Crystal & Theory & Remark & Estimated Tauc gap [eV] \\
\hline
melt-quenched amorphous Ge$_{19}$Te$_{45}$Se$_{36}$ (at.%) & ML-r2SCAN with HSE06's shift & a learned potential made the glass; this method failed a lab check & 0.93 \\
amorphous B31Ge27Te24Ga18 & ML-r2SCAN with HSE06's shift & a learned potential made the glass; this method failed a lab check & 0.99 \\
melt-quenched amorphous (Nb$_{2}$O$_{5}$)$_{0.556}$(PbO)$_{0.387}$(Al$_{2}$O$_{3}$)$_{0.056}$ & ML-r2SCAN with HSE06's shift & a learned potential made the glass; this method failed a lab check & 4.00 \\
amorphous Ge45Te41Sn14 & ML-r2SCAN with HSE06's shift & a learned potential made the glass; this method failed a lab check & 0.28 \\
amorphous Ge58Al42 oxide & ML-r2SCAN with HSE06's shift & a learned potential made the glass; this method failed a lab check & 4.48 \\
amorphous Ge17As23Se40Te20 & ML-r2SCAN with HSE06's shift & a learned potential made the glass; this method failed a lab check & 1.15 \\
amorphous P68Mg29Si3 oxide & ML-r2SCAN with HSE06's shift & a learned potential made the glass; this method failed a lab check & 7.34 \\
melt-quenched amorphous Hf$_{0.78}$Al$_{0.15}$Zr$_{0.07}$O$_{0.32}$N$_{1.07}$ & ML-r2SCAN with HSE06's shift & a learned potential made the glass; this method failed a lab check & 2.93 \\
melt-quenched amorphous Al$_{0.55}$Zr$_{0.29}$Si$_{0.16}$O$_{0.56}$N$_{0.78}$ & ML-r2SCAN with HSE06's shift & a learned potential made the glass; this method failed a lab check & 3.64 \\
melt-quenched amorphous Ag$_{32}$Te$_{15}$Se$_{53}$ (at.%) & ML-r2SCAN with HSE06's shift & a learned potential made the glass; this method failed a lab check & 0.69 \\
melt-quenched amorphous (Ta$_{2}$O$_{5}$)$_{0.439}$(ZrO$_{2}$)$_{0.333}$(Al$_{2}$O$_{3}$)$_{0.076}$(SiO$_{2}$)$_{0.152}$ & ML-r2SCAN with HSE06's shift & a learned potential made the glass; this method failed a lab check & 4.84 \\
melt-quenched amorphous (HfO$_{2}$)$_{0.554}$(Sc$_{2}$O$_{3}$)$_{0.13}$(SiO$_{2}$)$_{0.158}$(ZrO$_{2}$)$_{0.158}$ & ML-r2SCAN with HSE06's shift & a learned potential made the glass; this method failed a lab check & 5.47 \\
melt-quenched amorphous Al$_{0.53}$P$_{0.47}$O$_{1.74}$N$_{0.15}$ & ML-r2SCAN with HSE06's shift & a learned potential made the glass; this method failed a lab check & 6.45 \\
melt-quenched amorphous Ge$_{8}$Te$_{25}$Se$_{67}$ (at.%) & ML-r2SCAN with HSE06's shift & a learned potential made the glass; this method failed a lab check & 1.04 \\
melt-quenched amorphous (TeO$_{2}$)$_{0.63}$(SiO$_{2}$)$_{0.2}$(BaO)$_{0.09}$(TiO$_{2}$)$_{0.08}$ & ML-r2SCAN with HSE06's shift & a learned potential made the glass; this method failed a lab check & 3.68 \\
amorphous Bi52Zr33Ti12Si3 oxide & ML-r2SCAN with HSE06's shift & a learned potential made the glass; this method failed a lab check & 3.59 \\